Provenance: each value below was estimated by a machine-learned model emulating the named method, and none was calculated or measured. Some random noise has been added.

Modelling the Ag interstitial sitting between the amorphous Zr0.7La0.3O1.85 film and the Si(001) surface (remark: an idealized interface; a learned potential made the glass) with surrogate r2SCAN, one finds that the interfacial segregation energy (energy at the preferred interface site, taking the semiconductor interior as zero) is -1.0 eV.
Next is Cl at an interstitial site at the interface of amorphous Ga0.9Al0.1O1.5 on Si(001) (remark: an idealized interface; a learned potential made the glass), where surrogate r2SCAN puts the bulk-to-interface segregation energy at -4.6 eV.
For a system consisting of a single Ge atom replacing Si at the Si(001) face beneath a layer of Cu (fcc) (remark: an idealized interface), the surrogate r2SCAN dopant segregation energy is about 0.1 eV.
Applied to the Zn interstitial at the interface between Be and Ge(110) (remark: an idealized interface), surrogate r2SCAN gives the interfacial dopant segregation energy as -1.7 eV.
Q: What is the surrogate r2SCAN segregation energy per atom (most stable interface position minus a position inside the semiconductor) for the amorphous Lu2O3/Ge(001) heterointerface hosting Se on a host lattice site (remark: an idealized interface; a learned potential made the glass)? A: -1.5 eV.
Our surrogate r2SCAN estimate of the dopant segregation energy for a single Cl interstitial where Ni2Si meets Ge(001) (remark: an idealized interface) is -2.1 eV.
Modelling the CoAl/Si(001) interface with Cr at an interstitial site (remark: an idealized interface) with surrogate r2SCAN, one finds that the segregation energy (negative when the best interface site is more stable than a site inside the semiconductor) is -1.37 eV.
Next is substitutional Si at the interface that Ge(001) forms with CoSi2 (remark: an idealized interface), where surrogate r2SCAN puts the segregation energy (energy change on moving the dopant from inside the semiconductor to its most stable interface site) at about -0.3 eV.
With the surrogate r2SCAN functional, the interfacial segregation energy (energy at the preferred interface site, taking the semiconductor interior as zero) for a single Ru interstitial in the interfacial region of LaSi/Ge(001) (remark: an idealized interface) works out to -2.8 eV.
With exchange and correlation described by surrogate r2SCAN, the bulk-to-interface segregation energy for a single Mg atom replacing Si at the interface of TiAl2 on Si(110) (remark: an idealized interface) is -2.69 eV.
When Sn on the Si sublattice at an interface site in the TiPt3/Si(001) stack (remark: an idealized interface) is treated with surrogate r2SCAN, the segregation energy (dopant energy at the best interface site minus that inside the semiconductor) is 0.1 eV.
If you need the minimum segregation energy (interface minus semiconductor interior, at the most favourable site) for S on the Si sublattice at the interface that Si(110) forms with Ti (remark: an idealized interface), surrogate r2SCAN gives about -2.9 eV.
For a system consisting of an interface between Ni2B (relaxed from COD 1511265) and Si(111) containing an extra H atom between lattice sites (remark: an idealized interface), the surrogate r2SCAN segregation energy per atom (most stable interface position minus a position inside the semiconductor) is about -1.27 eV.
The predicted segregation energy for one N atom in an interstitial position at the interface between YSi and SiGe(001) (remark: an idealized interface), using surrogate r2SCAN, is about -3.32 eV.
As for an extra Mo atom between lattice sites placed at the Ru-on-Ge(110) interface (remark: an idealized interface), the solute segregation energy (energy with the dopant at its preferred interface site less that with it in the semiconductor) with surrogate r2SCAN comes out at about -3.8 eV.
With exchange and correlation described by surrogate r2SCAN, the segregation energy (negative when the best interface site is more stable than a site inside the semiconductor) for one Cu atom in an interstitial position at the interface of Gd3Si5 on SiGe(001) (remark: an idealized interface) is -2.12 eV.
Method: surrogate r2SCAN; property: interfacial segregation energy; structure: one Na atom in an interstitial position placed at the amorphous Si0.7Ge0.3O2-on-Si(001) interface (remark: an idealized interface; a learned potential made the glass); value: -4.5 eV.
What does surrogate r2SCAN give for the segregation energy per dopant atom of an interstitial Ag atom at the buried interface of ErAs (rock salt)-covered Si(001) (remark: an idealized interface)? -3.2 eV.
